formula & space group & case & method & remark & result \\
\hline
NH$_{4}$TlGe$_{2}$Cl$_{6}$ & P2$_{1}$, #4 & - & ML-r2SCAN+rVV10 & - & hole mass 1.05 m_e \\
HgIrS & P3m1 & - & ML-r2SCAN+rVV10 & without LO-TO splitting & top optical phonon 392 cm⁻¹ \\
Ge$_{7}$P$_{16}$Te$_{7}$ & Pm & (10$\bar{1}$) surface & ML-r2SCAN+rVV10 & - & surface energy 0.28 J/m² \\
K3Cr(PO4)2 & C2/m & - & ML-r2SCAN+U & - & shear modulus 45.8 GPa \\
Ag & Fm-3m & dilute Si solute & ML-r²SCAN & - & heat of solution from its element 0.88 eV \\
C$_{6}$H$_{6}$N$_{2}$Se$_{4}$ & Fmm2 & - & ML-r2SCAN+rVV10 & - & shear modulus 6.7 GPa \\
AsSc$_{3}$Se$_{2}$ & C2/c & (010) surface & ML-r2SCAN+rVV10 & - & surface energy 0.78 J/m² \\
As$_{2}$CeTh & R$\bar{3}$m & - & ML-r2SCAN+rVV10 & - & estimated band gap 0.00 eV \\
interface between CaBi$_{2}$ and Si (111), with In segregation & - & - & ML-r2SCAN with HSE06 band edges & this method failed a lab check & electron barrier 0.63 eV \\
Al$_{0.125}$Ga$_{0.875}$P/In$_{0.6875}$Al$_{0.3125}$As$_{0.4375}$P$_{0.5625}$ heterojunction, (001) orientation, at the in-plane lattice constant of GaAs & - & - & ML-HSE06 + spin-orbit coupling & this method failed a lab check & hole barrier from the first layer into the second -0.11 eV \\
LaRhIrAs2 & P4/nmm & - & ML-r²SCAN & - & shear modulus 63 GPa \\
Ga$_{2}$GeO$_{5}$ & Cmcm & Cl incorporated on the O sublattice, Δμ at the growth limit of lowest defect ΔH$_{f}$ & ML-r2SCAN with HSE06 band edges & further charges may be stable & formation energy with Fermi level in mid gap 1.30 eV \\
Cu$_{3}$Hf$_{4}$ & I4/mmm & (112) surface & ML-r²SCAN & - & work function 3.72 eV \\
interface between BTbO$_{3}$ and GaN & - & - & ML-r2SCAN with hybrid band edges & a learned potential made the glass; this method failed a lab check; 4f levels left out & electron barrier 2.72 eV \\
Pm-3m ScPt(110) on P63mc InN(10-10) & - & - & ML-r2SCAN+rVV10 with HSE06 band edges & this method failed a lab check & electron barrier -0.76 eV \\
glassy Lu$_{60}$Se$_{8}$S$_{32}$ & - & - & ML-r2SCAN with HSE06's shift & a learned potential made the glass; this method failed a lab check & estimated Tauc gap 2.77 eV \\
Ir$_{2}$O$_{6}$PbSn & C2/m & (001) surface & ML-r²SCAN & - & ionization potential 3.25 eV \\
glassy 35.8Sc$_{2}$O$_{3}$-50.7HfO$_{2}$-13.4Ga$_{2}$O$_{3}$ (mol%) & - & - & ML-r2SCAN+rVV10 & a learned potential made the glass & Young's modulus 137 GPa \\
Ag$_{2}$NbO$_{6}$Ta & P4mm & - & ML-r²SCAN & - & electronic permittivity 5.55 \\
glassy Si$_{7}$Ga$_{3}$Se$_{86}$S$_{4}$ & - & - & an ML model of a learned potential & - & density 3.84 g/cm³ \\
BaFeGe & P63/mmc & (10-10) surface & ML-r²SCAN & - & work function 2.27 eV \\
BaO (100)/hexagonal MoTe$_{2}$ (0001) interface & - & - & ML-r2SCAN+rVV10 & this method failed a lab check & work of separation 0.39 J/m² \\
Sn2TaNb(PO4)6 & R3 & - & ML-r²SCAN & - & electronic permittivity 2.95 \\
I$_{7}$Mo$_{2}$O$_{2}$Rb & C2/c & (010) surface, from the bulk band edges & ML-HSE06 & - & ionization potential 6.25 eV \\